Formula, Space group, Case, Theory, Remark, Result
chalcopyrite SnMgP2, -, -, ML-HSE06 hybrid DFT, -, electronic contribution to the dielectric constant 7.84
Mg(OH)Br, P-3m1, "(0001) surface, from the bulk band edges", ML-r2SCAN meta-GGA, -, ionisation energy 7.07 eV
orthorhombic PuAgBaS3, "Cmcm, No. 63", -, ML-r²SCAN+rVV10, -, m_h* 1.67 mₑ
monoclinic TiSF2, "P21, No. 4", -, ML-r²SCAN and r²SCAN+rVV10, -, electronic contribution to the dielectric constant 6.04
tetragonal CoThSi3, "I4mm, No. 107", -, ML-r2SCAN meta-GGA, -, E_f -0.63 eV atom⁻¹
Ga7Sn3Mo49Ru2, Pca21, -, ML-DFT (PBEsol), -, predicted band gap E_g 0.00 eV
InGaAs2 channel with an amorphous HfxSi1−xO2 (x = 0.6) dielectric, -, -, ML-r²SCAN with hybrid band edges, a learned potential made the glass; this method failed a lab check, band offset CBM(Hf0.6Si0.4O2) − CBM(InGaAs2) 3.50 eV
"In0.4375Ga0.5625As0.5625P0.4375/InxGa1−xAs (x = 0.3125) interface, pseudomorphic on GaAs(001)", -, -, ML-HSE06 + SOC, this method failed a lab check, band offset CBM(In0.3125Ga0.6875As) − CBM(In0.4375Ga0.5625As0.5625P0.4375) -0.19 eV